ML-r2SCAN+D3 gives amorphous Te32As20Se48 (remark: a learned potential made the glass) an estimated gap without tail states of 1.3 eV.

ML-r2SCAN+D3 gives a-GaS (atomic ratio Ga:S = 25:75) (remark: a learned potential made the glass) an estimated gap without tail states of 1.7 eV.

ML-r2SCAN+D3 predicts that a-Si–Sb–Se (13 at.% Si, 21 at.% Sb and 66 at.% Se) (remark: a learned potential made the glass) has an estimated gap without tail states of 1.7 eV.

ML-HSE06 hybrid DFT predicts that amorphous Sb62Mg32Sc6 oxide (remark: a learned potential made the glass) has an estimated gap with tail states of 3.9 eV.

ML-HSE06 hybrid DFT gives a-SiAlSrON (22.1 at.% Si, 11.3 at.% Al, 5.4 at.% Sr, 50.1 at.% O and 11 at.% N) (remark: a learned potential made the glass) an estimated gap with tail states of 4.6 eV.

ML-r2SCAN meta-GGA gives a-SiMgCaON (25.5 at.% Si, 14.9 at.% Mg, 2.1 at.% Ca, 36.8 at.% O and 20.7 at.% N) (remark: a learned potential made the glass) an estimated gap with tail states of 3.3 eV.

ML-HSE06 hybrid DFT predicts that a-Ge–As–Te–S (13 at.% Ge, 53 at.% As, 13 at.% Te and 21 at.% S) (remark: a learned potential made the glass) has an estimated gap without tail states of 1.7 eV.

ML-r2SCAN meta-GGA gives amorphous aluminum tantalum gallium scandium oxide (Ga/(Al+Ta+Ga+Sc) = 0.24, Ta/(Al+Ta+Ga+Sc) = 0.23, Sc/(Al+Ta+Ga+Sc) = 0.07) (remark: a learned potential made the glass) an estimated gap with tail states of 3.9 eV.

ML-HSE06 hybrid DFT predicts that a-SiSrON (23.4 at.% Si, 19.9 at.% Sr, 36.9 at.% O and 19.9 at.% N) (remark: a learned potential made the glass) has an estimated gap with tail states of 3.8 eV.

ML-HSE06 hybrid DFT gives a-ScSiYON (14.9 at.% Sc, 15.3 at.% Si, 10.1 at.% Y, 42.3 at.% O and 17.3 at.% N) (remark: a learned potential made the glass) an estimated gap with tail states of 4.2 eV.

ML-HSE06 hybrid DFT predicts that amorphous As35Sb9Te56 (remark: a learned potential made the glass) has an estimated gap without tail states of 1.3 eV.

ML-r2SCAN meta-GGA gives amorphous silicon yttrium oxide (Y/(Si+Y) = 0.05) (remark: a learned potential made the glass) an estimated gap with tail states of 5.2 eV.

ML-HSE06 hybrid DFT predicts that a-TiMgON (22.7 at.% Ti, 18.6 at.% Mg, 48.1 at.% O and 10.6 at.% N) (remark: a learned potential made the glass) has an estimated gap with tail states of 3.4 eV.

ML-r2SCAN meta-GGA gives amorphous Pt66Ti34 oxide (remark: a learned potential made the glass) an estimated gap with tail states of 2.4 eV.

ML-r2SCAN meta-GGA predicts that amorphous strontium silicon oxide (Si/(Sr+Si) = 0.32) (remark: a learned potential made the glass) has an estimated gap with tail states of 3.7 eV.

ML-HSE06 hybrid DFT predicts that amorphous Ge36Si18Se35Te11 (remark: a learned potential made the glass) has an estimated gap without tail states of 1.7 eV.

ML-HSE06 hybrid DFT gives a-Ga–Ge–Si–Te (7 at.% Ga, 45 at.% Ge, 10 at.% Si and 38 at.% Te) (remark: a learned potential made the glass) an estimated gap without tail states of 1.4 eV.

ML-HSE06 hybrid DFT gives a-Ge–Sb–Te (23 at.% Ge, 6 at.% Sb and 71 at.% Te) (remark: a learned potential made the glass) an estimated gap without tail states of 1.2 eV.

ML-HSE06 hybrid DFT gives a-Ge–Si–As–S (9 at.% Ge, 9 at.% Si, 39 at.% As and 43 at.% S) (remark: a learned potential made the glass) an estimated gap without tail states of 2.3 eV.

ML-HSE06 hybrid DFT gives a-TeAlON (34.6 at.% Te, 2.2 at.% Al, 44.2 at.% O and 18.9 at.% N) (remark: a learned potential made the glass) an estimated gap with tail states of 2.6 eV.

ML-r2SCAN meta-GGA predicts that amorphous silicon aluminum yttrium oxide (Al/(Si+Al+Y) = 0.18, Y/(Si+Al+Y) = 0.06) (remark: a learned potential made the glass) has an estimated gap with tail states of 4.8 eV.

ML-HSE06 hybrid DFT predicts that a-Ga–Si–As–S (13 at.% Ga, 7 at.% Si, 17 at.% As and 63 at.% S) (remark: a learned potential made the glass) has an estimated gap without tail states of 2.7 eV.

ML-r2SCAN meta-GGA gives a-SiAlTiON (17.5 at.% Si, 17.1 at.% Al, 4.3 at.% Ti, 44.6 at.% O and 16.5 at.% N) (remark: a learned potential made the glass) an estimated gap with tail states of 2.2 eV.

ML-r2SCAN meta-GGA gives a-SiAlON (34.1 at.% Si, 1.1 at.% Al, 55.1 at.% O and 9.7 at.% N) (remark: a learned potential made the glass) an estimated gap with tail states of 4.1 eV.